Surrogate-model predictions

zinc-blende CdTe in F-43m, first-neighbour pair formed by the Br_Te substitutional defect and Cu at a site normally held by Cd | ML-predicted HSE06 | E_B (neutral) 1.75 eV